Surrogate-model predictions for possibly hypothetical materials (not calculations)

At the ML-r²SCAN level, one germanium and one actinium atom with their lattice sites swapped in tetragonal AcGe3 (#139) (charge: 0) shows an energy to exchange two nearby atoms of 2.84 eV.
According to ML-r²SCAN, the orthorhombic SrTe2O6 (001) surface (#63) (from the bulk band edges) has an ionization potential of 5.89 eV.
At the ML-r2SCAN+rVV10 level, orthorhombic Cs3YBiSb (#57) shows a mean lattice thermal conductivity with one isotope of each element at 300 K by the Boltzmann equation in r2SCAN of 0.39 W/(m K).
According to ML-r2SCAN+rVV10 with HSE06 band edges, the MoSe2(0001) (P6_3/mmc)/GeTe(111) (Fm-3m) interface has a valence offset (film less substrate) of -1.01 eV.
At the ML-r2SCAN with HSE06 band edges level, PtTe2 on AlP(110) (remark: this method failed a lab check) shows an electron barrier of 0.86 eV.
According to ML-HSE, rhombohedral LiScSe2 (#160) has a predicted band gap of 1.92 eV.
According to ML-r²SCAN, the trigonal MnAs2O6 (0001) surface (#162) has a surface energy of 0.86 J/m².
At the ML-HSE level, monoclinic Rb4Be3SnTe6 (#6) shows a predicted band gap of 2.10 eV.
At the ML-HSE level, a native Cd interstitial (Cd_i) in trigonal HgCdSe2 (#156) (remark: further charges may be stable) shows a transition level above valence band (+1/0) of 0.64 eV.
At the ML-r²SCAN level, SmAgSe2 (P43212) shows a mean electron effective mass of 0.61 electron masses.
At the ML-r2SCAN+rVV10 level, tetragonal Mg5Sc5Si6C2 (#75) shows a bulk modulus of 88 GPa.
At the ML-r²SCAN level, Ba5Pt3Au2 (P63/mmc) shows a shear modulus of 14.8 GPa.
At the ML-r2SCAN+rVV10 level, SrLaNbO (P4/nmm) shows a plasma frequency of 3.03 eV.
According to ML-r2SCAN+rVV10 with HSE06 band edges, an In substitutional on Cd (In_Cd) in rhombohedral MgCd4S5 (#160) (remark: further charges may be stable) has a transition level above valence band (+1/0) of 2.37 eV.
According to ML-r2SCAN+U+rVV10, the (001) surface of MoO[RaO2F(OH)] (P-1) has a surface energy of 0.41 J/m².
According to an ML model of the study of a defect (r2SCAN, against HSE06's band edges), a vanadium substitutional on Nb in rhombohedral Li8TaNb7O24 (#146) (remark: further charges may be stable) has a defect's formation energy in mid-gap, under the growth that favours it of 0.18 eV.
At the ML-r2SCAN+rVV10 level, a-Sb49Se42Ag9 (remark: a learned potential made the glass) shows a Young's modulus of 25.9 GPa.
At the ML-RPBE level, the tetragonal Sm2ZrO (001) surface (#129) shows an adsorption energy of OOH by RPBE of 1.75 eV.
At the ML-r2SCAN+rVV10 level, the (001) facet of monoclinic SnO(SO4) (#15) shows a surface energy of 0.89 J/m².
According to ML-r²SCAN, orthorhombic CaLaIr4 (#62) has a bulk modulus of 172 GPa.
At the ML-r²SCAN level, amorphous Ni60Si33Cu7 alloy (remark: a learned potential made the glass) shows a density of 7.30 g/cm³.
At the ML-r²SCAN level, rhombohedral Ca6Zn4Co15O40 (#160) shows a shear modulus of 52 GPa.
At the ML model of a dielectric-dependent hybrid + spin-orbit coupling level, the β-Ga2O3/β-In0.5Al0.5GaO3 interface (substrate: β-Ga2O3(−201)) (remark: this method failed a lab check) shows an electron barrier from the first layer into the second of 0.11 eV.
According to ML-r2SCAN+rVV10, a-La54Ge33Se13 (remark: a learned potential made the glass) has a Young's modulus of 48.6 GPa.